# Output of a DFT surrogate for possibly hypothetical materials (not first-principles results)

Zr3O3N2 (space group Cm) by ML-r²SCAN => largest longitudinal e 0.41 C/m²
InGa2P3 (space group Cmc21) by ML-r²SCAN => largest longitudinal e 0.11 C/m²
Cd2Sn2AsP3 (space group Pmc21) by ML-r²SCAN+rVV10 and r²SCAN => largest longitudinal e 0.09 C/m²
ZnMgF4 (space group Pnc2) by ML-r²SCAN+U and HSE06 => largest longitudinal e 0.15 C/m²
CaVW2O7 (space group P1) by ML-r²SCAN+U and HSE06 => largest longitudinal e 1.10 C/m²
K3LiMg4P12O36 (space group P4mm) by ML-r²SCAN => largest longitudinal e 0.23 C/m²
TmYO2(O2) (space group Cm) by ML-r²SCAN and PBEsol+U => largest longitudinal e 0.28 C/m²
Ca2GaAlS5 (space group Ima2) by ML-r²SCAN => largest longitudinal e 0.59 C/m²
Pb3V2O8 (space group C2) by ML-r²SCAN => largest longitudinal e 2.48 C/m²
Sr3AlCu12O10 (space group P41212) by ML-r²SCAN => largest longitudinal e 0.06 C/m²
BaCo(CO3)Rh2 (space group P63) by ML-r²SCAN+U and HSE06 => largest longitudinal e 0.24 C/m²
K3InS3 (space group P213) by ML-r²SCAN+rVV10 and r²SCAN => largest longitudinal e 0.21 C/m²